1. Ba1 Bi2 Pt4 (P42/mnm): ML-r2SCAN meta-GGA interband part of Im ε(ω) at a photon energy of 3 eV 12.3
2. Na2 Pt3 (Cmce): ML-r2SCAN meta-GGA transverse wave speed cT 1.92 km/s